Formula & Space group & Functional & Plasma energy [eV] \\
\hline
Sn$_6$Ga$_4$Al$_5$Hf$_5$ & P1 & ML-r²SCAN & 3.93 \\
CaGe$_2$Ga$_4$Zn & R$\bar{3}$m & ML-r²SCAN & 4.59 \\
La2Pd3ZnTe4 & P-4m2 & ML-r²SCAN & 1.99 \\
Pt$_8$Sn$_4$Ga$_5$Mn$_6$ & Cm & ML-r²SCAN & 3.86 \\
Ga$_4$Mg$_4$Sr$_5$ & I4/m & ML-r²SCAN & 2.76 \\
Sc$_3$PS$_2$ & Immm & ML-r²SCAN & 5.17 \\
Fe4Ir5In & P4/mmm & ML-r²SCAN & 3.59 \\
Y$_4$AsTe$_2$Se & P2/m & ML-r2SCAN+rVV10 & 3.42 \\
LaAl$_2$BaS$_4$ & P2/m & ML-r2SCAN+rVV10 & 2.42 \\
Pt$_2$La$_5$C$_2$ & I4mm & ML-r²SCAN & 2.10 \\
Rh$_5$Pd$_2$Ir$_6$CoAl$_4$ & C2/m & ML-r²SCAN & 3.23 \\
Pd$_{17}$Ag$_7$Ga$_5$Zr$_2$ & C222 & ML-r²SCAN & 3.54 \\
MnV3Se8 & C2/m & ML-r2SCAN+rVV10 & 1.94 \\
W$_{24}$Mo$_7$Zn$_3$ZrMg$_5$ & Pmc2$_1$ & ML-r²SCAN & 3.26 \\
Cd$_2$HgPoTe$_2$ & P3m1 & ML-r2SCAN+rVV10 & 0.65 \\
Pb$_2$Co$_4$Zn$_2$La$_7$ & Cmmm & ML-r²SCAN & 2.22 \\